# ML estimates for known or invented materials (not simulated directly)

Task: estimate the ML-DFT (r2SCAN) result for amorphous ZrO₂ with a crystalline TlSbC₂ metal gate, interfacial oxygen 4.5 nm⁻² (remark: a learned potential made the glass).
Answer: unrelaxed work of adhesion 2.48 J m⁻²

Task: estimate the ML-DFT (r2SCAN) result for amorphous HfO₂ with a PtW metal gate, interfacial oxygen 4.5 nm⁻² (remark: a learned potential made the glass).
Answer: unrelaxed work of adhesion 2.95 J m⁻²

Q: What does ML-DFT (r2SCAN) give for amorphous ZrO₂ with a HfCr metal gate (remark: a learned potential made the glass)?
A: The unrelaxed work of adhesion is 4.07 J m⁻².

Task: estimate the ML-DFT (r2SCAN) result for amorphous ZrO₂ with a Ca₃Sn metal gate (remark: a learned potential made the glass).
Answer: unrelaxed work of adhesion 3.19 J m⁻²

Q: What does ML-DFT (r2SCAN) give for crystalline ZrN on amorphous SiO2 (remark: a learned potential made the glass)?
A: The unrelaxed work of adhesion is 1.42 J m⁻².

Q: What does ML-DFT (r2SCAN) give for amorphous ZrO₂ with a crystalline Ag₃Ti metal gate, interfacial oxygen 4.5 nm⁻² (remark: a learned potential made the glass)?
A: The unrelaxed work of adhesion is 3.61 J m⁻².

Task: estimate the ML-DFT (r2SCAN) result for amorphous ZrO₂ with a Ru₃Os metal gate (remark: a learned potential made the glass).
Answer: unrelaxed work of adhesion 2.15 J m⁻²

Q: What does ML-DFT (r2SCAN) give for CoSr on amorphous ZrO2 with 7 O/nm² between them (remark: a learned potential made the glass)?
A: The unrelaxed work of adhesion is 2.87 J m⁻².

Task: estimate the ML-DFT (r2SCAN) result for Al3Si on amorphous HfO2 (remark: a learned potential made the glass).
Answer: unrelaxed work of adhesion 2.27 J m⁻²

Q: What does ML-DFT (r2SCAN) give for amorphous Al₂O₃ with a Be₃Zr metal gate (remark: a learned potential made the glass)?
A: The unrelaxed work of adhesion is 2.98 J m⁻².

Q: What does ML-DFT (r2SCAN) give for Ba3Sr on amorphous Al2O3 (remark: a learned potential made the glass)?
A: The unrelaxed work of adhesion is 2.49 J m⁻².

Task: estimate the ML-DFT (r2SCAN) result for amorphous ZrO₂ with a Cr₃Rh metal gate, interfacial oxygen 7 nm⁻² (remark: a learned potential made the glass).
Answer: unrelaxed work of adhesion 2.64 J m⁻²

Q: What does ML-DFT (r2SCAN) give for amorphous HfSiO₄ with a crystalline V₃TaC₄ metal gate, interfacial oxygen 7 nm⁻² (remark: a learned potential made the glass)?
A: The unrelaxed work of adhesion is 1.60 J m⁻².

Q: What does ML-DFT (r2SCAN) give for amorphous HfO₂ with a HfTa metal gate, interfacial oxygen 7 nm⁻² (remark: a learned potential made the glass)?
A: The unrelaxed work of adhesion is 3.09 J m⁻².

Task: estimate the ML-DFT (r2SCAN) result for amorphous HfO₂ with a Ru₃Bi metal gate (remark: a learned potential made the glass).
Answer: unrelaxed work of adhesion 0.23 J m⁻²

Task: estimate the ML-DFT (r2SCAN) result for amorphous SiO₂ with an In₃Lu metal gate (remark: a learned potential made the glass).
Answer: unrelaxed work of adhesion 0.43 J m⁻²

Task: estimate the ML-DFT (r2SCAN) result for crystalline Sc3Hf on amorphous HfO2 (remark: a learned potential made the glass).
Answer: unrelaxed work of adhesion 4.42 J m⁻²

Q: What does ML-DFT (r2SCAN) give for HfMn on amorphous SiO2 (remark: a learned potential made the glass)?
A: The unrelaxed work of adhesion is 2.58 J m⁻².

Q: What does ML-DFT (r2SCAN) give for amorphous Al₂O₃ with a Ta₃Ag metal gate, interfacial oxygen 4.5 nm⁻² (remark: a learned potential made the glass)?
A: The unrelaxed work of adhesion is 2.24 J m⁻².

Task: estimate the ML-DFT (r2SCAN) result for amorphous Al₂O₃ with a crystalline Ni₃Ti metal gate (remark: a learned potential made the glass).
Answer: unrelaxed work of adhesion 2.98 J m⁻²

Q: What does ML-DFT (r2SCAN) give for amorphous SiO₂ with a WMg metal gate (remark: a learned potential made the glass)?
A: The unrelaxed work of adhesion is 1.38 J m⁻².

Task: estimate the ML-DFT (r2SCAN) result for amorphous HfSiO₄ with a largely disordered LuY metal gate (remark: a learned potential made the glass).
Answer: unrelaxed work of adhesion 3.98 J m⁻²

Q: What does ML-DFT (r2SCAN) give for AuTi on amorphous Al2O3 with 2 O/nm² between them (remark: a learned potential made the glass)?
A: The unrelaxed work of adhesion is 2.37 J m⁻².

Q: What does ML-DFT (r2SCAN) give for amorphous ZrO₂ with a Rh₃Sc metal gate, interfacial oxygen 4.5 nm⁻² (remark: a learned potential made the glass)?
A: The unrelaxed work of adhesion is 4.10 J m⁻².

Q: What does ML-DFT (r2SCAN) give for amorphous HfO₂ with a crystalline TaPb metal gate (remark: a learned potential made the glass)?
A: The unrelaxed work of adhesion is 1.06 J m⁻².

Task: estimate the ML-DFT (r2SCAN) result for amorphous HfO₂ with a LuNb metal gate (remark: a learned potential made the glass).
Answer: unrelaxed work of adhesion 3.68 J m⁻²

Task: estimate the ML-DFT (r2SCAN) result for amorphous HfO₂ with a BaMn metal gate (remark: a learned potential made the glass).
Answer: unrelaxed work of adhesion 2.31 J m⁻²

Task: estimate the ML-DFT (r2SCAN) result for amorphous SiO₂ with an Y₃Si metal gate (remark: a learned potential made the glass).
Answer: unrelaxed work of adhesion 3.20 J m⁻²

Task: estimate the ML-DFT (r2SCAN) result for amorphous Al₂O₃ with a CoTc metal gate (remark: a learned potential made the glass).
Answer: unrelaxed work of adhesion 1.93 J m⁻²

Q: What does ML-DFT (r2SCAN) give for amorphous ZrO₂ with a La₃Ni metal gate (remark: a learned potential made the glass)?
A: The unrelaxed work of adhesion is 3.78 J m⁻².

Q: What does ML-DFT (r2SCAN) give for Pt on amorphous SiO2 (remark: a learned potential made the glass)?
A: The unrelaxed work of adhesion is 0.38 J m⁻².

Task: estimate the ML-DFT (r2SCAN) result for amorphous SiO₂ with a Cu₃Tl metal gate (remark: a learned potential made the glass).
Answer: unrelaxed work of adhesion 0.09 J m⁻²